# Neural-network predictions for real and hypothetical materials

1. Y3Pd4 in I4/mmm: ML-r2SCAN meta-GGA intraband plasma frequency 4.2 eV
2. BaMg3Zn14Se15O3 (110) in Fdd2: ML-r2SCAN meta-GGA ionisation energy 5.8 eV
3. LaGaO3 in Pnma, magnesium replacing lanthanum, at the chemical potential limit most favorable to the defect: ML-r²SCAN with HSE06 band edges (remark: further charges may be stable) defect formation energy with E_F halfway between the VBM and CBM 1.1 eV
4. Sr2SnGeP4 in C2/c, temperature: 300: ML-r2SCAN meta-GGA isotope-pure κ_ph at T = 300 K, averaged over directions (BTE, r2SCAN) 1.1 W/mK